Machine-learning estimates, not calculations

{"formula": "Fm-3m Na2S(110) on R-3 CaSnO3(10-14)", "xc": "surrogate r2SCAN+rVV10", "work of separation W_sep [J/m²]": 0.96}
{"formula": "hexagonal MoS2(0001)/InAs(111)A interface", "xc": "surrogate r2SCAN+rVV10", "work of separation W_sep [J/m²]": 0.3}